* Cu(001)/CuAlO2(01−12) (delafossite structure) stack: ML-r2SCAN+rVV10 with HSE06 band edges electron injection barrier 1.65 eV
* Pd(001)/SnO2(110) (rutile structure) stack: ML-r2SCAN+rVV10 with HSE06 band edges electron injection barrier 0.16 eV
* Ni(001)/WO3(001) (monoclinic tungsten trioxide structure) stack: ML-r2SCAN+rVV10 with HSE06 band edges electron injection barrier 0.21 eV
* Cu(001)/LiTaO3(11−20) (lithium niobate structure) stack: ML-r2SCAN+rVV10 with HSE06 band edges electron injection barrier 1.25 eV